Machine-learning estimates, not calculations

Compound; System; Method; Energy barrier for diffusion (excluding formation) [eV]
4H-SiC; Au on C moving with a neighbouring V_C [+1]; ML-r2SCAN; 4.11